Machine-learning estimates, not calculations

ML-HSE gives Al hopping between interstitial positions in ZrO2 (zirconium oxide) (space group P21/c) (monoclinic, q = +3) a migration barrier of 2.25 eV. ML-HSE gives K on Hf's site next to Zr on Hf's site in HfO2 (space group Pca21) a binding energy (positive if they attract) (K_Hf(-1) + Zr_Hf(0) → K_Hf–Zr_Hf(-1)) of 0.08 eV. estimated HSE predicts that Sc_Si–Ti_C in 4H-SiC (space group P63mc) has a binding energy (positive if they attract) (Sc_Si(-1) + Ti_C(+1) → Sc_Si–Ti_C(0)) of 1.1 eV.